Estimated by a model fitted to DFT

Compound	Space group	System	Theory	Remark	Result
fluorite CaF2	-	complex of a tin atom occupying a calcium lattice site and a manganese atom occupying a calcium lattice site	surrogate DFT-HSE06	shallow levels aren't counted	(3+/4+) level's depth below the conduction band minimum 8.62 eV
corundum (Al2O3)	-	complex of a vacant aluminum site and a sodium atom occupying an aluminum lattice site	ML-DFT-HSE06	-	binding energy of the complex for Na_Al^+ + Va_Al^2+ ⇌ (Na_Al-Va_Al)^3+ (positive means attraction) 1.05 eV
cubic diamond (C)	-	complex of substitutional zirconium and substitutional scandium	ML-DFT-HSE06	shallow levels aren't counted	(0/+) level relative to the valence band maximum 2.62 eV
SiC	#186	carbon-vacancy-assisted migration of carbon-site arsenic, 4H, charge state +1	ML-DFT-r2SCAN	-	migration barrier 4.22 eV
rutile GeO2	-	complex of a vacant oxygen site and a chlorine atom occupying an oxygen lattice site	ML-DFT-HSE06	-	binding energy of the complex for EF at midgap (positive means attraction) -0.3 eV
ZnTe	#216	tellurium-vacancy-assisted migration of tellurium-site arsenic, zinc-blende, charge state +1	estimated DFT-HSE06	-	migration barrier 1.61 eV
monoclinic Ga2O3	-	complex of a fluorine atom occupying an oxygen lattice site and an arsenic atom occupying a gallium lattice site	surrogate DFT-HSE06	-	binding energy of the complex for EF at the CBM (positive means attraction) 0.45 eV
HfO2	#29	complex of a lutetium atom occupying a hafnium lattice site and a lanthanum atom occupying a hafnium lattice site	surrogate DFT-HSE06	shallow levels aren't counted	(+/2+) level relative to the valence band maximum 0.42 eV
monoclinic ZrO2	-	complex of manganese in an interstitial position and hydrogen in an interstitial position	ML-estimated DFT-HSE06	-	binding energy of the complex for H_i^+ + Mn_i^0 ⇌ (H_i-Mn_i)^+ (positive means attraction) 0.28 eV
zinc blende InP	#216	complex of a zinc atom occupying an indium lattice site and a lanthanum atom occupying an indium lattice site	ML-DFT-HSE06	-	binding energy of the complex for EF at midgap (positive means attraction) 0.08 eV
2H-MoS2	#194	complex of a germanium atom occupying a molybdenum lattice site and an iron atom occupying a molybdenum lattice site	ML-estimated DFT-HSE06	-	binding energy of the complex for Fe_Mo^0 + Ge_Mo^2- ⇌ (Fe_Mo-Ge_Mo)^2- (positive means attraction) -0.14 eV
Cu2O	Pn-3m	Ga on Cu's site next to Ge on Cu's site	ML-estimated DFT-HSE06	-	binding energy of the complex for neutral defects (positive means attraction) 0.19 eV
TiO2	P42/mnm	Fe migration by the interstitial mechanism, rutile, charge +2	ML-DFT-r2SCAN	-	migration barrier 1.39 eV
BeO	#186	Mo_i migration, wurtzite, charge state +2	surrogate DFT-r2SCAN	-	migration barrier 2.03 eV
InGaZnO4	P2/m	Ga on Zn's site next to interstitial Be, an ordered alloy	ML-DFT-HSE06	shallow levels aren't counted	(+/3+) level relative to the valence band maximum 2.79 eV
BN	#216	complex of chlorine in an interstitial position and a silver atom occupying a boron lattice site	estimated DFT-HSE06	shallow levels aren't counted	(0/+) level relative to the valence band maximum 0.77 eV
ZrSiO4	#141	complex of a tin atom occupying a silicon lattice site and a sodium atom occupying a zirconium lattice site	ML-estimated DFT-HSE06	shallow levels aren't counted	(3−/−) level relative to the valence band maximum 1.75 eV
Si2N2O	#36	complex of fluorine in an interstitial position and a titanium atom occupying a silicon lattice site	ML-DFT-HSE06	shallow levels aren't counted	(0/+) level relative to the valence band maximum 0.57 eV
cubic GaAs	-	complex of nickel in an interstitial position and a calcium atom occupying a gallium lattice site	estimated DFT-HSE06	shallow levels aren't counted	(0/+) level's depth below the conduction band minimum 0.98 eV
α-quartz SiO2	P3221	Be on Si's site next to P on O's site	ML-DFT-HSE06	-	binding energy of the complex for Be_Si^0 + P_O^2+ ⇌ (Be_Si-P_O)^2+ (positive means attraction) 6.81 eV
wurtzite AlN	#186	complex of hydrogen in an interstitial position and a gallium atom occupying an aluminum lattice site	ML-estimated DFT-HSE06	-	binding energy of the complex for neutral defects (positive means attraction) -0.02 eV
bixbyite In2O3	#206	complex of a chlorine atom occupying an oxygen lattice site and a carbon atom occupying an oxygen lattice site	estimated DFT-HSE06	shallow levels aren't counted	(+/3+) level relative to the valence band maximum 2.39 eV
diamond cubic Si	#227	complex of substitutional oxygen and substitutional carbon	ML-estimated DFT-HSE06	-	binding energy of the complex for C_Si^0 + O_Si^+ ⇌ (C_Si-O_Si)^+ (positive means attraction) 0.99 eV
tetragonal SrTiO3	-	complex of a scandium atom occupying a titanium lattice site and a rhenium atom occupying a strontium lattice site	ML-predicted DFT-HSE06	shallow levels aren't counted	(+/2+) level's depth below the conduction band minimum 1.56 eV